# Neural-network predictions for possibly hypothetical materials (not first-principles results)

With ML-r2SCAN+U, we obtain for BiLaO3 in C2/c (at 300 K) an upper cut-off frequency enclosing 90% of the integrated spectral thermal conductivity κ(ω) of 179 cm-1.